Surrogate-model predictions

estimated HSE06 hybrid DFT predicts that interstitial N next to interstitial N in monoclinic HfO2 (space group P21/c) (remark: shallow levels aren't counted) has an ε(4+/2+) − E_v of 1.18 eV.
estimated HSE06 hybrid DFT predicts that a complex of F substituting for O and a Cu interstitial defect in α-aluminum(III) oxide (space group R-3c) (remark: shallow levels aren't counted) has an ε(3+/2+) − E_v of 2.27 eV.
ML-predicted HSE06 hybrid DFT predicts that a complex of Ta substituting for Zr and Y substituting for Hf in monoclinic hafnium zirconate (space group Pc) (alloy in an ordered configuration) (remark: shallow levels aren't counted) has an ε(1+/0) − E_v of 0.45 eV.
estimated HSE06 hybrid DFT gives interstitial Fe next to interstitial H in 4H-SiC (space group P63mc) (remark: shallow levels aren't counted) an ε(0/1−) − E_v of 2.97 eV.